# Output of a DFT surrogate for possibly hypothetical materials (not simulated directly)

monoclinic Sn₂Zr₃Se₈ in C2/m, point defect Sr_Zr / ML-DD-RSH-CAM (remark: further charges may be stable) / (0/−) charge transition level above the VBM: 0.00 eV
cubic GaIn₇P₈ in F4̄3m, point defect Sn_In / ML-hybrid DFT (HSE06) (remark: further charges may be stable) / (+/0) charge transition level above the VBM: 1.42 eV
monoclinic NaGe₂ in C2/m, point defect P_Ge / ML-r2SCAN with HSE06 band edges (remark: further charges may be stable) / (+/0) charge transition level above the VBM: 0.59 eV
Immm Ti3B4(001) on P63mc GaN(10-10) / ML-r2SCAN+rVV10 with HSE06 band edges (remark: this method failed a lab check) / n-type Schottky barrier: 0.84 eV
BaHfₓTi₁₋ₓO₃ (x = 0.25)–Ba₀.₅Pb₀.₅Zr₀.₅Sn₀.₅O₃ heterointerface grown on LaScO₃(001) / an ML model of a dielectric-dependent hybrid + SOC (remark: this method failed a lab check) / VBO (BaHf₀.₂₅Ti₀.₇₅O₃ relative to Ba₀.₅Pb₀.₅Zr₀.₅Sn₀.₅O₃): -0.22 eV
orthorhombic Co₇Ge₄AsP₂ in Pnma / ML-DFT (r2SCAN) / G-modulus: 104 GPa
Cu2CdSnTeSe3 in Cm, Al on Sn's site / ML-r2SCAN+rVV10 with HSE06 band edges (remark: further charges may be stable) / (0/−) charge transition level above the VBM: 0.03 eV
bilayer MnAs2Se4 / ML-r2SCAN+rVV10 (remark: this method failed a lab check) / work of adhesion (Wad): 0.307 J/m^2
Immm Ti3B4(001) on Fm-3m PbSe(100) / ML-r2SCAN+rVV10 with HSE06 band edges (remark: this method failed a lab check) / n-type Schottky barrier: -0.30 eV
MgBe2Te2Se in P3m1 / ML-hybrid DFT (HSE06) / predicted bandgap energy: 2.83 eV
GaN(0001̄)–Nb₃Ir interface / ML-DFT (r2SCAN) / energy per unit interface area: 1.11 J/m^2
GaAs₁₋ₓSbₓ (x = 0.5)–In₀.₄₃₇₅Al₀.₅₆₂₅As₀.₃₇₅P₀.₆₂₅ heterointerface grown on GaSb(001) / ML-HSE06 + SOC (remark: this method failed a lab check) / VBO (GaAs₀.₅Sb₀.₅ relative to In₀.₄₃₇₅Al₀.₅₆₂₅As₀.₃₇₅P₀.₆₂₅): 0.69 eV